Wherever a method is named below, the value is a machine-learned estimate of what it would give, not a calculation or measurement. Some random noise has been added.

In surrogate r2SCAN, the interfacial segregation energy associated with an interstitial Au atom at the boundary between Si(110) and a film of Be (hcp) (remark: an idealized interface) is about -1.91 eV.
Using surrogate r2SCAN, we find that the bulk-to-interface transfer energy (dopant energy at the best interface site minus that in the semiconductor) for interstitial Zr at the interface between V3Sn and Si(110) (remark: an idealized interface) is about -2.9 eV.
In this work, the pair binding energy (energy of the isolated neutral defects minus that of the neutral pair) for substitutional Cu and the H interstitial side by side in C (Fd-3m) at the surrogate HSE06 level is 3.4 eV.
The interstitial binding energy (relative to the existing neutral cluster and a distant neutral interstitial, positive if bound) that surrogate HSE06 assigns to the vacancy-dopant cluster Sn4V in silicon with a single Nb interstitial attached is about 1.8 eV.
Modelling the Mg(0001)/B-ended aluminium diboride-type ScB2(11-21) boundary decorated with 7.2 atoms of Cl per square nanometre (remark: not checked against measurements) with surrogate r2SCAN, one finds that the relaxed work of separation (cost per unit area of detaching the film, with the impurity on the more favourable face) is 2.01 J/m².
The surrogate r2SCAN data give the work of separation after relaxation for Au(001) in contact with IrO2(101) (rutile structure) across an interface containing 1.0e15 H atoms per square centimetre (remark: not checked against measurements) as about 0.2 J/m².
We consider the 1NN complex of a vacancy left by a missing Ga atom with As occupying one Ga site in β-Ga2O3, for which the surrogate HSE06 neutral-pair binding energy is about 5.38 eV.
What does surrogate r2SCAN give for the minimum segregation energy (interface minus semiconductor interior, at the most favourable site) of a substitutional C atom at the Si(001) face beneath a layer of amorphous Sn0.6Zn0.4O1.6 (remark: an idealized interface; a learned potential made the glass)? -0.93 eV.
According to surrogate r2SCAN+rVV10, the relaxed separation work for Os(0001) deposited over Cl at 2/3 monolayer coverage on B-ended aluminium diboride-type TiB2(0001) (remark: this method has passed no lab check, and failed one on pairs that react) equals about 1.2 J/m2.
For a system consisting of the As-on-Si substitution sitting between the Zr5Ge3 film and the SiGe(110) surface (remark: an idealized interface), the surrogate r2SCAN minimum segregation energy (interface minus semiconductor interior, at the most favourable site) is -1.8 eV.
System: the Pd(111)/tugarinovite-type MoO2(-101) interface with 7.4 atoms/nm² of N (remark: this method has passed no lab check, and failed one on pairs that react); functional: surrogate r2SCAN+rVV10; impurity-modified work of separation: 1.4 J/m2.
The surrogate r2SCAN number for the segregation energy per atom (most stable interface position minus a position inside the semiconductor) of the HfSi2/Ge(001) heterointerface hosting Sn on the Ge sublattice (remark: an idealized interface) is -0.7 eV.
Evaluating the interfacial work of separation (both surfaces relaxed, impurity retained by the one that binds it more strongly) for the Pt(111)/rhombohedral trifluoride-type AlF3(01-12) interface with 1.3e15 atoms/cm² of F (remark: this method failed a lab check: a work of adhesion's change between two substrates) with surrogate r2SCAN+rVV10 gives 0.4 J/m².
With the surrogate r2SCAN+rVV10 functional, the impurity-modified work of separation for a layer of Hf(0001) on a substrate of Hf-ended HfB2(0001) (aluminium diboride structure) with 1.2e15 atoms/cm² of C sandwiched between them (remark: this method has passed no lab check, and failed one on pairs that react) works out to about 5.2 J/m².
Surrogate HSE06 puts the binding energy (neutral pair relative to its separate neutral parts, positive if bound) for an extra Al atom between lattice sites next to the Zr-on-Sr substitution in SrTiO3 at about 1.8 eV.
For one Mn atom in an interstitial position trapped by a vacancy whose nearest neighbours include two In in silicon, surrogate HSE06 gives the trap binding energy (last interstitial only, all species neutral, positive if trapped) as 2.4 eV.
With the surrogate HSE06 functional, the pairwise binding energy for an interstitial vanadium atom in the first coordination shell of Mn on the Hf sublattice in monoclinic HfO2 (remark: all defects neutral) works out to 6.55 eV.
